Machine-learning estimates, not calculations

Compound, Symmetry, System, Theory, Result
wurtzite ZnO, -, "interstitial vanadium diffusion, neutral", estimated DFT (r2SCAN), migration barrier 0.99 eV
Y2O3, -, "Si on interstitial sites in charge state -2, bixbyite", estimated r2SCAN, migration barrier 1.57 eV
litharge-type SnO, -, +3 state of W(i), ML-predicted r2SCAN, migration enthalpy 1.26 eV
CdTe, F-43m, "interstitial Ti diffusion, zinc-blende, charge 0", estimated r2SCAN, migration barrier 0.89 eV